Estimates, from a fitted model

Each compound, then its ML-estimated band gap [eV]
InSb₂O₄Cl [C2/m] | 2.86
P₀.₁As₁.₉Os | 0.88
CsCaRhF₆ | 3.17
AlBrO | 6.38
CdSe₀.₈O₀.₂ | 1.57
GaSe₀.₈S₀.₂ | 2.21
Ba₀.₄Sr₁.₆NiWO₆ | 3.18
Hg₃V₂Se₉ | 1.21